crystal, space group, method, summed IR intensity ΣI_IR [km/mol]
Sr5Bi2Mo2O8, No. 2, ML-r2SCAN+rVV10 and r2SCAN, 13848
SrCo(SeO3)2, No. 62, ML-r2SCAN+U and HSE06, 4803
GdInTeO6, No. 150, ML-r2SCAN and HSE06, 6345
Sr4OS3, No. 166, ML-r2SCAN+rVV10 and r2SCAN, 3411
SrMgCoF6, No. 163, ML-r2SCAN+U and HSE06, 2069
La3CuSnS7, P63, ML-r2SCAN and HSE06, 5191
CaTi2O4, No. 63, ML-PBEsol+U, 7018
Na2PdH4, I4/mmm, ML-r2SCAN, 4082
Ca2MgCdSe4, P21, ML-r2SCAN+rVV10 and r2SCAN, 2026
CuSiO3, No. 62, ML-r2SCAN and HSE06, 3571
AgRhO2, No. 166, ML-r2SCAN, 1263
Sr2CaP6N12, No. 9, ML-r2SCAN, 26102
AlInAsS, No. 156, ML-r2SCAN+rVV10 and r2SCAN, 1244
orthorhombic perovskite LaCrO3, -, ML-r2SCAN, 5100
Tl2Ge4Br5Cl5, No. 11, ML-r2SCAN+rVV10 and r2SCAN, 3033
Mg3BeSe4, No. 215, ML-r2SCAN, 2740
Ca2MgSb2, No. 36, ML-r2SCAN+rVV10 and r2SCAN, 1572
CaO2C2, No. 164, ML-r2SCAN, 3422
BSb, No. 216, ML-r2SCAN, 52
NaHg2O2Br, P6222, ML-r2SCAN, 1900
Ba2Zn2P2O, No. 12, ML-r2SCAN, 4494
AlBi5Sb2Pb4O18, No. 4, ML-r2SCAN, 25356
CoBC4F4, P-43m, ML-r2SCAN, 1570
Sn2ZrTiO6, No. 8, ML-r2SCAN, 14964
CsSCN, Pnma, ML-r2SCAN+rVV10 and r2SCAN, 994
Mg5SrS6, No. 12, ML-r2SCAN+rVV10 and r2SCAN, 6481
Ag2PtF6, No. 150, ML-r2SCAN, 1319
Cr2Se3S3, No. 92, ML-r2SCAN+rVV10 and r2SCAN, 909
Bi2Se2O, R-3m, ML-r2SCAN+rVV10 and r2SCAN, 4807
LaCoReO6, No. 59, ML-r2SCAN+U and HSE06, 8704
CsBaPO4, No. 62, ML-r2SCAN, 3885
SbO(PO4), No. 15, ML-r2SCAN, 6171